Estimated by a model fitted to DFT

Task: estimate the ML-predicted r2SCAN+rVV10 result for Ima2 Ca2Al2O5(010) on R-3c PrAlO3(10-14).
Answer: work per unit area to separate the interface into two free surfaces 2.7 J/m2

Q: What does ML-predicted r2SCAN+rVV10 give for a RuAl(110) coating on YB6(111) (calcium hexaboride type) (remark: this method has passed no lab check, and failed one on pairs that react)?
A: The reversible work per unit area to separate the interface into two free surfaces is 2.9 J/m2.

Task: estimate the ML-predicted r2SCAN+rVV10 result for a La(001) coating on LaOCl(001) (matlockite type) (remark: this method failed a lab check: a work of adhesion's change between two substrates).
Answer: reversible work per unit area to separate the interface into two free surfaces 0.6 J/m2

Q: What does ML-predicted r2SCAN+rVV10 give for cubic CuS2(100)/cubic NbO(110)?
A: The work per unit area to separate the interface into two free surfaces is 2.3 J/m2.

Task: estimate the ML-predicted r2SCAN+rVV10 result for cubic Ir(111)/tetragonal Ta2Si(112).
Answer: work per unit area to separate the interface into two free surfaces 5.4 J/m2

Q: What does ML-predicted r2SCAN+rVV10 give for Pnma PbBr2(001) on Pn-3m SiC2N4(111)?
A: The work per unit area to separate the interface into two free surfaces is 0.7 J/m2.

Q: What does ML-predicted r2SCAN+rVV10 give for orthorhombic CoB(110)/cubic YPt3(100)?
A: The work per unit area to separate the interface into two free surfaces is 4.3 J/m2.

Q: What does ML-predicted r2SCAN+rVV10 give for cubic ScAs(100)/cubic Ni3Ge(110)?
A: The work per unit area to separate the interface into two free surfaces is 2.8 J/m2.

Task: estimate the ML-predicted r2SCAN+rVV10 result for tetragonal Hf3Ge2(100)/cubic Pt(111).
Answer: work per unit area to separate the interface into two free surfaces 5.2 J/m2

Task: estimate the ML-predicted r2SCAN+rVV10 result for P-3m1 SiTe2(0001) on P63/mmc Ti2GaN(0001).
Answer: work per unit area to separate the interface into two free surfaces 3.5 J/m2

Q: What does ML-predicted r2SCAN+rVV10 give for trigonal Co2AlSi2(0001)/cubic TmAu(111)?
A: The work per unit area to separate the interface into two free surfaces is 2.9 J/m2.

Task: estimate the ML-predicted r2SCAN+rVV10 result for an Ir(001) coating on Ca-terminated CaZrO3(010) (orthorhombic perovskite type) (remark: this method failed a lab check: a work of adhesion's change between two substrates).
Answer: reversible work per unit area to separate the interface into two free surfaces 1.5 J/m2